LiGaGeO4 (R-3), (10-14) surface by ML-r2SCAN -> surface energy σ 1.10 J/m^2
(112) Ca2La2Y3RhO11 surface (P4/mnc, #128) by ML-r2SCAN -> surface energy σ 1.27 J/m^2